amorphous Zn37.1W4.5In3.1O55.3 by ML-r²SCAN+rVV10 (remark: a learned potential made the glass) => volumetric mass density 6.04 g cm⁻³
Ca8Si4Ag15Sb12Rh5 [I4/mmm, No. 139] by ML-r2SCAN => bulk modulus K 77 GPa
RbLaSe2 (10-14) [R-3m] covered by BaF2 (111) [Fm-3m], lattice match 2 by ML-r²SCAN+rVV10 with HSE06 band edges => valence band offset of BaF2 with respect to RbLaSe2 -4.60 eV
monolayer GeS/ZrSiS interface by ML-r²SCAN+rVV10 with HSE06 band edges (remark: this method failed a lab check) => barrier height Φ_Bn 1.60 eV